Values estimated by a neural network for possibly hypothetical materials (not simulated directly):

Crystal & Space group & System & Functional & Surface energy γ [J m-2] \\
\hline
MgCa$_5$Se$_6$ & No. 20 & (110) surface & ML-r2SCAN+rVV10 & 0.8 \\
ordered In$_{0.8}$Al$_{0.2}$N & No. 4 & (010) surface & ML-r2SCAN+rVV10 & 1.8 \\
Ir$_2$Re & No. 62 & (101) surface & ML-GGA-PBEsol & 3.4 \\
Ga$_3$Ag$_2$Mg$_3$ & No. 63 & (111) surface & ML-r²SCAN & 0.8 \\
Sn$_8$NiCa$_2$ & No. 123 & (212) surface & ML-r²SCAN & 0.5 \\
GaCuYLa & No. 216 & (100) surface & ML-r²SCAN & 1.2 \\
BaCe2Te4 & Pnma & (100) surface & ML-r2SCAN+rVV10 & 0.6 \\
Cu2AsS3 & Pnma & (010) surface & ML-r2SCAN+rVV10 & 0.4 \\